formula	theory	remark	elastic modulus [GPa]
a-In0.09As0.65Sb0.26	ML-r²SCAN+rVV10	a learned potential made the glass	36.1
a-Si0.93B0.07O1.965	ML-r²SCAN+rVV10	a learned potential made the glass	62
a-Al0.56Mg0.2N0.24 (mass density 2.178 g cm⁻³)	ML-r²SCAN+rVV10	a learned potential made the glass	112
W0.54Co0.46 metallic glass	ML-r2SCAN	a learned potential made the glass; the modulus is about 15% above a fully relaxed glass's	204
a-Hf0.79Si0.15Mg0.06O1.94	ML-r²SCAN+rVV10	a learned potential made the glass	136
Co0.45Fe0.33Zr0.22 metallic glass	ML-r2SCAN	a learned potential made the glass; the modulus is about 15% above a fully relaxed glass's	129
amorphous Al38Hf27Si21Zr14 oxynitride with 44% N	ML-r²SCAN+rVV10	a learned potential made the glass	161
amorphous In46B33Si21 oxide	ML-r²SCAN+rVV10	a learned potential made the glass	78